Surrogate-model predictions

Task: estimate the estimated DFT (r2SCAN) result for Ta diffusing interstitially in carborundum (F-43m) (3C, q = 0).
Answer: migration barrier 1.83 eV

Task: estimate the estimated DFT (r2SCAN) result for In diffusing interstitially in zirconium(IV) oxide (P4₂/nmc) (tetragonal, q = +1).
Answer: migration barrier 1.43 eV

Q: What does surrogate hybrid DFT (HSE06) give for F migration by the vacancy mechanism in ZnS (F-43m) (zinc-blende, on S's site, paired with a vacancy of S, charge +3)?
A: The migration barrier is 1.71 eV.

Q: What does estimated DFT (r2SCAN) give for Zr diffusing interstitially in gallium(III) antimonide (q = +1)?
A: The migration barrier is 1.7 eV.

Task: estimate the ML-predicted hybrid DFT (HSE06) result for vacancy-mediated Hf diffusion on the Zn sublattice in zinc telluride (q = 0).
Answer: migration barrier 1.52 eV

Task: estimate the estimated DFT (r2SCAN) result for Co diffusing interstitially in lanthanum sesquioxide (P-3m1) (hexagonal, q = +2).
Answer: migration barrier 0.95 eV

Q: What does surrogate DFT (r2SCAN) give for C diffusing interstitially in zinc monoxide (q = 0)?
A: The migration barrier is 1.41 eV.

Q: What does ML-estimated DFT (r2SCAN) give for vacancy-mediated Te diffusion on the As sublattice in gallium monoarsenide (q = 0)?
A: The migration barrier is 2.96 eV.